Machine-learning estimates, not calculations

{"compound": "film of Sr2Nb5O9(001) on LaOCl(001)", "method": "ML-estimated r²SCAN+rVV10", "remark": "this method failed a lab check: work of separation", "W_sep [J m-2]": 0.92}
{"compound": "film of Pd2B(101) on CaZn2P2(10-11)", "method": "ML-estimated r²SCAN+rVV10", "remark": "this method failed a lab check: work of separation", "W_sep [J m-2]": 1.53}
{"compound": "film of HgF2(100) on KrF2(101)", "method": "ML-estimated r²SCAN+rVV10", "W_sep [J m-2]": 0.37}
{"compound": "R-3m Ti5Al2C3(0001) on R-3m TlErS2(0001)", "method": "ML-estimated r²SCAN+rVV10", "remark": "this method failed a lab check: work of separation", "W_sep [J m-2]": 1.53}
{"compound": "film of Dy(10-10) on Nb2GaC(0001)", "method": "ML-estimated r²SCAN+rVV10", "W_sep [J m-2]": 3.16}
{"compound": "film of LaMg2(100) on PdAs2(110)", "method": "ML-estimated r²SCAN+rVV10", "W_sep [J m-2]": 2.95}
{"compound": "P-62m Pt2Ge(10-10) on P42/nmc HfO2(100)", "method": "ML-estimated r²SCAN+rVV10", "remark": "this method failed a lab check: work of separation", "W_sep [J m-2]": 1.18}
{"compound": "film of Zr2InN(0001) on Tc(10-10)", "method": "ML-estimated r²SCAN+rVV10", "W_sep [J m-2]": 4.92}